Surrogate-model predictions

Within surrogate hybrid DFT (HSE06), the W–K complex (W_{Hf}–K_{i}) in baddeleyite-type hafnia (remark: shallow levels aren't counted) is found to have a trap level Et − Ev (+3/+2) of 2.62 eV.